Estimates, from a fitted model

# ML-estimated volume modulus [GPa]; ML-estimated formation enthalpy per atom [eV/atom]; ML-estimated mean atomic volume [Å³]; ML-estimated highest Raman-active frequency [cm⁻¹]; ML-estimated thermal conductivity [W/(m K)]
Bi4Sn3O12 | 96 -1.62 14.3 733 2.5
Rb2SbBr5 | 12.1 -1.32 37 193 0.38
Ti4Ca2Br | 55 -0.39 23 304 3.2
Sc0.91Zr0.09F3.4 | 68 -4.17 15.4 592 6.6
EuZnO3 | 164 -2.51 12.0 583 4.8
Fe0.94Co0.06Se2 | 110 -0.37 16.9 313 4.2
K3Tb2Cl9 | 19.9 -2.50 29 275 1.0
BaGd2Al2O7 | 155 -3.62 12.3 742 2.7